Machine-learning estimates, not calculations

a MoSi2(001)/Sc2Si2O7(010) junction was studied in ML-r2SCAN+rVV10 (remark: this method failed a lab check: work of separation), where its ideal work of separation (W_sep) equals 1.7 J/m2.
a Zr3GeO8(001)/CaO(100) junction was studied in ML-r2SCAN+rVV10, where its ideal work of separation (W_sep) equals 1.1 J/m2.
Within ML-r2SCAN+rVV10, I41md TaP(001) on R-3m Al4C3(0001) (remark: this method failed a lab check: work of separation) is found to have an ideal work of separation (W_sep) of 2.5 J/m2.
a B13C2(01-12)/Ba3SiO5(110) junction was studied in ML-r2SCAN+rVV10 (remark: this method failed a lab check: work of separation), where its ideal work of separation (W_sep) equals 2.5 J/m2.
R3c BiFeO3(11-20) on Pnma CaSnO3(001) was studied in ML-r2SCAN+rVV10, where its ideal work of separation (W_sep) equals 3 J/m2.
a SrTe(100)/BeS(100) junction was studied in ML-r2SCAN+rVV10, where its ideal work of separation (W_sep) equals 1.1 J/m2.
Within ML-r2SCAN+rVV10, a Co2MnSn(100)/V2AlC(0001) junction is found to have an ideal work of separation (W_sep) of 5.2 J/m2.
Within ML-r2SCAN+rVV10, a LaSn3(110)/trigonal GeO2(10-11) junction (remark: this method failed a lab check: work of separation) is found to have an ideal work of separation (W_sep) of 1.7 J/m2.
Within ML-r2SCAN+rVV10, a MoB(001)/Sb(0001) junction is found to have an ideal work of separation (W_sep) of 1.4 J/m2.
a TiN(100)/Ta3B2(110) junction was studied in ML-r2SCAN+rVV10, where its ideal work of separation (W_sep) equals 3 J/m2.
Within ML-r2SCAN+rVV10, Fm-3m LaH2(111) on Cmcm NiB(010) is found to have an ideal work of separation (W_sep) of 2.1 J/m2.
a Sc4C3(110)/RbErS2(10-14) junction was studied in ML-r2SCAN+rVV10, where its ideal work of separation (W_sep) equals 1.3 J/m2.
a LuRh2(100)/Nb3Au(100) junction was studied in ML-r2SCAN+rVV10, where its ideal work of separation (W_sep) equals 5.1 J/m2.
a TaNi3(100)/Ag(111) junction was studied in ML-r2SCAN+rVV10, where its ideal work of separation (W_sep) equals 3 J/m2.
Within ML-r2SCAN+rVV10, a Pa(101)/ThOS(001) junction (remark: this method failed a lab check: work of separation) is found to have an ideal work of separation (W_sep) of 1.9 J/m2.
R-3m PtCoO2(01-12) on F-43m GaAs(110) was studied in ML-r2SCAN+rVV10 (remark: this method failed a lab check: work of separation), where its ideal work of separation (W_sep) equals 1 J/m2.
Im-3m Mo(110) on Fd-3m Gd2Sn2O7(110) was studied in ML-r2SCAN+rVV10 (remark: this method failed a lab check: work of separation), where its ideal work of separation (W_sep) equals 1.5 J/m2.
P6/mmm ZrB2(0001) on P4/mbm Hf3Si2(110) was studied in ML-r2SCAN+rVV10, where its ideal work of separation (W_sep) equals 6.6 J/m2.
Within ML-r2SCAN+rVV10, Cu(001) on In2O3(11−20) (corundum type) (remark: this method failed a lab check: a work of adhesion's change between two substrates) is found to have a separation work of 1.7 J/m2.
a Ta5B6(010)/KBr(100) junction was studied in ML-r2SCAN+rVV10 (remark: this method failed a lab check: work of separation), where its ideal work of separation (W_sep) equals 0.5 J/m2.
Within ML-r2SCAN+rVV10, R-3c LaCuO3(01-12) on I4/mmm In(001) is found to have an ideal work of separation (W_sep) of 3.3 J/m2.
Within ML-r2SCAN+rVV10, a RuO2(110)/In4Te3(010) junction (remark: this method failed a lab check: work of separation) is found to have an ideal work of separation (W_sep) of 0.7 J/m2.
Within ML-r2SCAN+rVV10, a Cu3Al(100)/Ga(001) junction is found to have an ideal work of separation (W_sep) of 2.1 J/m2.
Cu(001) on C40-type VSi2(0001) was studied in ML-r2SCAN+rVV10 (remark: this method has passed no lab check, and failed one on pairs that react), where its separation work equals 3.4 J/m2.
a Mo2N(001)/FeRh(100) junction was studied in ML-r2SCAN+rVV10, where its ideal work of separation (W_sep) equals 4.7 J/m2.
In(101) on LiAlO2(100) (γ-LiAlO2 structure) was studied in ML-r2SCAN+rVV10 (remark: this method failed a lab check: a work of adhesion's change between two substrates), where its separation work equals 0.4 J/m2.
a FePt(101)/K2O(110) junction was studied in ML-r2SCAN+rVV10 (remark: this method failed a lab check: work of separation), where its ideal work of separation (W_sep) equals 0.8 J/m2.
an AlAs(100)/InGaN2(010) [wurtzite (10-10)] junction was studied in ML-r2SCAN+rVV10, where its ideal work of separation (W_sep) equals 2.3 J/m2.
a Nb3Se4(10-10)/Nb2B3(010) junction was studied in ML-r2SCAN+rVV10, where its ideal work of separation (W_sep) equals 2.3 J/m2.
Within ML-r2SCAN+rVV10, a TiSi2(010) [Fddd]/BaSnF6(11-20) junction (remark: this method failed a lab check: work of separation) is found to have an ideal work of separation (W_sep) of 0.6 J/m2.
Fm-3m Ir(100) on I4/m Nb4N5(001) was studied in ML-r2SCAN+rVV10, where its ideal work of separation (W_sep) equals 3.3 J/m2.
Within ML-r2SCAN+rVV10, a Tm(10-10)/Ru2Si(010) junction is found to have an ideal work of separation (W_sep) of 4 J/m2.